Surrogate-model predictions

Crystal  Method  Remark  Work of separation W_sep [J m⁻²]
F-43m GaP (110)/R-3m NaLuS2 (10-14)  surrogate r²SCAN+rVV10  -  0.64
I41/amd Sn(110) on I41md NbP(001)  surrogate r²SCAN+rVV10  -  2.98
I4/m Nb5Te4(110) on Pm-3m HoHg(100)  surrogate r²SCAN+rVV10  -  1.89
P63/mmc Mg (10-11)/Pm-3m TaIr3 (110)  surrogate r²SCAN+rVV10  -  3.94
R-3m GaGeTe (0001)/I4/mmm SnF4 (001)  surrogate r²SCAN+rVV10  -  0.21
P63/mmc Hf2S (0001)/P-3m1 Ag2BaS2 (0001)  surrogate r²SCAN+rVV10  this method failed a lab check: work of separation  2.21
C2/m Ga2O3 (100)/P-3m1 SrZn2As2 (10-11)  surrogate r²SCAN+rVV10  -  0.57
Fd-3m LuRh2 (110)/Pm-3n Nb3Pt (110)  surrogate r²SCAN+rVV10  -  5.47
R-3m PdCoO2 (01-12)/Fm-3m Co (100)  surrogate r²SCAN+rVV10  -  2.99
Pbcn W2C (010)/P63/mmc C (0001)  surrogate r²SCAN+rVV10  -  1.07
R-3m KHoS2(0001) on P4/nmm AgLaOS(001)  surrogate r²SCAN+rVV10  -  1.07
Pm-3n V3Ge(111) on P63/mmc AuSn(0001)  surrogate r²SCAN+rVV10  -  3.19